Estimated by a model fitted to DFT

hexagonal La (0001)/rhombohedral CaCO3 (0001) stack by estimated r2SCAN+rVV10 (remark: this method failed a lab check: work of separation) => interfacial work of separation 0.8 J m⁻²